## amorphous Sm0.7Y0.3O1.29N0.14 on 4H-SiC
ML-r2SCAN with hybrid band edges results
remark: a learned potential made the glass; this method failed a lab check; 4f levels left out
conduction-edge offset (Sm0.7Y0.3O1.29N0.14 relative to 4H-SiC): -0.2 eV

## SrPt in P63/mmc, (10-10) facet
ML-DFT-r2SCAN results
WF: 2.1 eV